These calculated values have been blurred a little, so none is exact

Within approximate r2SCAN, interstitial Mg diffusion in YOF (R-3m) (rhombohedral, charge +2) (remark: The lowest form's or the saddle's largest moves, in the smaller cell and then in HSE06, add up to over 0.8 Å, so HSE06's value is less sure) is found to have a diffusion barrier (in all three dimensions) of 2.81 eV.
Mg migration by the vacancy mechanism in Ta (Im-3m) (bcc, on Ta's site, paired with a vacancy of Ta) was studied in approximate r2SCAN, where its hopping barrier for long-range diffusion (in all three dimensions) equals 1.03 eV.
Within approximate r2SCAN, interstitially diffusing Mg with charge +2 in quartz-type GeO2 is found to have a migration barrier (along [0 0 1]) of 0.41 eV.
Within approximate r2SCAN, diffusing Si interstitials, q = +4 in Al2O3 (θ-phase) (remark: In r2SCAN a form with the displaced host atom further from the guest, or the host further rearranged, lies up to 0.2 eV below the lowest compact form) is found to have a kinetic barrier to long-range diffusion (along [0 1 0]) of 1.77 eV.
Interstitial Ge atoms in the +4 charge state in β-Ga2O3 was studied in approximate r2SCAN (remark: In r2SCAN a form with the displaced host atom further from the guest, or the host further rearranged, lies up to 0.1 eV below the lowest compact form), where its long-range migration barrier (along [0 0 1]) equals 0.82 eV.
F substituting O and migrating via a O vacancy with charge +1 in La2O3 (hexagonal) was studied in approximate r2SCAN (remark: At the highest saddle the closed shell isn't the lowest electronic state; In r2SCAN a state with 2 unpaired electrons is lower at the lowest form or the saddle, and no path was calculated in it), where its migration barrier (within the (0 0 1) plane) equals 2.17 eV.
Within approximate r2SCAN, interstitially diffusing Li in the +1 charge state in zinc-blende GaSb is found to have an activation energy for migration (in all three dimensions) of 0.02 eV.
Au substituting Al and migrating via a Al vacancy in Al (fcc) was studied in approximate r2SCAN, where its long-range migration barrier (in all three dimensions) equals 1.11 eV.
Within approximate r2SCAN, P on interstitial sites with charge -1 in orthorhombic Si2N2O is found to have a long-range migration barrier (along [0 0 1]) of 1.81 eV.
Within approximate HSE06, H_i(+1) in SrTiO3 (tetragonal) is found to have a rate-limiting migration barrier (in all three dimensions) of 0.1 eV.
Within approximate HSE06, In migration by the interstitial mechanism in Sc2O3 (Ia-3) (bixbyite, charge +1) is found to have a migration barrier (in all three dimensions) of 1.66 eV.
Within approximate r2SCAN, migration of interstitial Sb in ZnTe (F-43m) (zinc-blende, charge +1) is found to have a rate-limiting migration barrier (in all three dimensions) of 0.53 eV.
Diffusing Li interstitials carrying total charge +1 in ZnS (zinc-blende) was studied in approximate HSE06, where its rate-limiting migration barrier (in all three dimensions) equals 0.58 eV.
The interstitial Fe atom carrying total charge 0 in AlN (wurtzite, unpaired electrons: 2) was studied in approximate HSE06 (remark: 2 of the search's elastic bands or relaxations gave no result, which could hide a lower path), where its hopping barrier for long-range diffusion (within the (0 0 1) plane) equals 0.64 eV.
La substituting Al and migrating via a Al vacancy carrying total charge -3 in AlAs (F-43m) (zinc-blende) was studied in approximate HSE06, where its rate-limiting migration barrier (in all three dimensions) equals 2.22 eV.
Ga atom at an interstitial site in charge state +3 in fluorite CaF2 was studied in approximate r2SCAN (remark: r2SCAN's barrier changed by -0.60 eV from the smaller supercell to the larger, so it may not be converged in the cell's size), where its migration energy (in all three dimensions) equals 1.51 eV.
Within approximate HSE06, interstitially diffusing Mg in the +2 charge state in orthorhombic YF3 is found to have an activation energy for migration (along [0 1 0]) of 1.92 eV.
Within approximate r2SCAN, interstitial Fe atoms [0] in Si (Fd-3m) (diamond-cubic, unpaired electrons: 2) is found to have a migration energy (in all three dimensions) of 0.76 eV.
Within approximate r2SCAN, Ta migration by the vacancy mechanism in HfO2 (P21/c) (monoclinic, on Hf's site, paired with a vacancy of Hf, charge -3) is found to have a diffusion barrier (along [0 0 1]) of 3.45 eV.
Interstitial indium diffusion in Y3Al5O12 (Ia-3d) (garnet, charge +3) was studied in approximate r2SCAN, where its hopping barrier for long-range diffusion (in all three dimensions) equals 1.42 eV.
Within approximate r2SCAN, Pt_Ni with a neighbouring V_Ni in orthorhombic NiSi is found to have a diffusion barrier (along [0 1 0]) of 3.31 eV.
Mg on interstitial sites carrying total charge +2 in β-Si3N4 was studied in approximate r2SCAN, where its hopping barrier for long-range diffusion (along [0 0 1]) equals 0.07 eV.
Within approximate HSE06, the +3 state of interstitial Ta atoms in rutile SnO2 (remark: At the lowest form or the saddle a carrier is only weakly bound, and spreads over much of the supercell) is found to have a migration barrier (within the (0 0 1) plane) of 1.35 eV.
Within approximate r2SCAN, Pd interstitial with charge +2 in rock-salt MgO is found to have an activation energy for migration (in all three dimensions) of 1.19 eV.